Estimates from a network trained on simulations.

compound  space group  theory  hyperbolic window width [eV]
Sr3Ag3Al2  Cmcm  ML-DFT-r2SCAN  0.000
Co₈Rh  I4/mmm, #139  ML-DFT-r2SCAN  0.000
K₃InCu₄P₄F₄  P4/nmm, #129  ML-DFT-r2SCAN  0.747
BaLaCa  Imm2, #44  ML-DFT-r2SCAN  0.000
Ba3In7Al2  R-3m  ML-DFT-r2SCAN  0.000
Mg₃Pt₅B₂  P4/mbm, #127  ML-DFT-r2SCAN  0.000
LiNi₅Si₃  P6₃/mcm, #193  ML-DFT-r2SCAN  0.000
MgRuBi  P4/nmm  ML-DFT-r2SCAN  0.000
Mg2Te3In2  R-3m  ML-DFT-r2SCAN  0.003
Ti₄MoNb  P4/mmm, #123  ML-DFT-r2SCAN  0.000
Sr₂IrZn₃Sn₄  Pmmm, #47  ML-DFT-r2SCAN  0.000
Mg₄VPt₅  P4/mmm, #123  ML-DFT-r2SCAN  0.000
Rh3Cu7  C2/m  ML-DFT-r2SCAN  0.000
Sr₄Ac₂Al₇Pt₄  Imm2, #44  ML-DFT-r2SCAN  0.000
Pu₃Zr₂Pt₃  P6₃/mcm, #193  ML-DFT-r2SCAN  0.000
SrAlFe₂₇Ag₂Sn₅  P-3m1, #164  ML-DFT-r2SCAN  0.000